Machine-learning estimates for known or invented materials.

Compound & Symmetry & Method & Result \\
\hline
In4MgSc2Y & No. 166 & ML-r2SCAN & predicted band gap 0.0 eV \\
GdMo2N2 & P4/mbm & ML-r2SCAN & compression modulus 240 GPa \\